Machine-learning estimates, not calculations

ML-predicted r²SCAN+rVV10 predicts that a film of Na₂PtO₂ (001) on BaTe₃ (100) has an ideal work of separation of 0.4 J/m². ML-predicted r²SCAN+rVV10 predicts that a film of Nb₃Au (110) on NdZn (110) has an ideal work of separation of 3.2 J/m². ML-predicted r²SCAN+rVV10 predicts that a film of LaMg (100) on Ca₄P₂O (001) (remark: this method failed a lab check: work of separation) has an ideal work of separation of 0.9 J/m². ML-predicted r²SCAN+rVV10 gives a film of SrO (100) on TaON (100) an ideal work of separation of 1 J/m². ML-predicted r²SCAN+rVV10 predicts that a film of SrTl (110) on Fe₃Al₂Si₄ (010) has an ideal work of separation of 2 J/m². ML-predicted r²SCAN+rVV10 predicts that a film of Fe₃O₄ (111) on Hf (101̄1) has an ideal work of separation of 3.4 J/m². ML-predicted r²SCAN+rVV10 gives Fm-3m Pd(100) on Cmcm ScGe(010) an ideal work of separation of 4 J/m². ML-predicted r²SCAN+rVV10 gives Pd(001) on B2O3(01−11) (trigonal boria structure) (remark: this method failed a lab check: a work of adhesion's change between two substrates) an ideal work of separation of 0.5 J/m².